Neural-network predictions for materials that may not exist (not first-principles results):

[ML-r2SCAN+U shifted to the HSE06 gap] GePa(MgO₄)₂ (P-1, no. 2): direct absorption onset at α = 1 μm⁻¹ = 3.50 eV